Please note that all values here are machine-learned estimates of the indicated method's results, not actual calculations or measurements. Some random noise has been added.

The ML-predicted r2SCAN+rVV10 prediction for the relaxed separation work of silver(111) bonded to Ca-ended calcium titanate (010) with a sheet density of 1.4e15 O atoms per cm² in between (remark: this method failed a lab check: a work of adhesion's change between two substrates) is 1.6 J m⁻².
ML-predicted DFT-r2SCAN | the chromium/germanium(111) heterointerface hosting interstitial O (remark: an idealized interface) | segregation energy | -0.68 eV
For a nearest-neighbor Au_i–Zr_i pair in 3C-silicon carbide (F-43m), we find the ML-predicted DFT-HSE06 binding energy for neutral pair from neutral constituents (energy released on pairing) to be 3.3 eV.
The short answer is that the ML-predicted DFT-HSE06 Eb (neutral pair from neutral constituents, positive means attraction) for interstitial Li next to interstitial Pd in anatase TiO2 (I41/amd) is about 0.7 eV.
Estimated relaxed separation energy per unit area for barium(110) bonded to lanthanum hexaboride (111) with a sheet density of 1.1e15 B atoms per cm² in between (remark: this method has passed no lab check, and failed one on pairs that react) (ML-predicted r2SCAN+rVV10): about 1.91 J m⁻².
Q: What is the ML-predicted r2SCAN+rVV10 relaxed separation energy per unit area for an interface holding an amount of Cl equivalent to 0.67 ML between magnesium(0001) and niobium carbide (001) (remark: this method has passed no lab check, and failed one on pairs that react)? A: about 0.60 J m⁻².
The ML-predicted DFT-HSE06 functional places the binding energy (positive if they attract) (between neutral defects) for Mn on C's site next to Zr on C's site in C (Fd-3m) at about 2.1 eV.
For the tungsten–sulfur complex (W_Hf–S_i) in o-hafnia (Pca2_1), the binding energy of the complex (neutral defects, positive if bound) expected from ML-predicted DFT-HSE06 is 1.53 eV.
Within ML-predicted DFT-HSE06, the binding energy (positive if they attract) (between neutral defects) for a pair made of Ag at an interstitial site and Ti at an interstitial site (Agᵢ–Tiᵢ) in Si (silicon) comes to 0.71 eV.
The ML-predicted DFT-r2SCAN result for the segregation energy of interstitial vanadium sitting between the tungsten (bcc) film and the germanium(001) surface (remark: an idealized interface) is about -2.72 eV.
The value we adopt for the ML-predicted DFT-HSE06 association energy for neutral pair from neutral constituents (positive if bound) of Fe on La's site next to interstitial B in hexagonal La2O3 (P-3m1) is 3.71 eV.
In the case of rhodium(111) in contact with baddeleyite-structured zirconia(-111) across an interface containing 5.3e14 atoms/cm² of Al (remark: not checked against measurements), the impurity-modified work of separation from ML-predicted DFT-r2SCAN is about 1.0 J m⁻².
For reference, the ML-predicted r2SCAN+rVV10 relaxed work of separation (cost per unit area of detaching the film, with the impurity on the more favourable face) for the interface between iridium(111) and baddeleyite-structured zirconia(-111) containing 13.5 atoms/nm² of B (remark: this method failed a lab check: a work of adhesion's change between two substrates) is 2.05 J m⁻².
Within ML-predicted DFT-r2SCAN, the work of adhesion (energy per area to part the interface into relaxed surfaces, leaving the impurity where the energy is lower) for an overlayer of palladium(111) on tantalum pentoxide (100) with 6.6e14 atoms/cm² of N at the buried interface (remark: not checked against measurements) comes to 0.0 J m⁻².
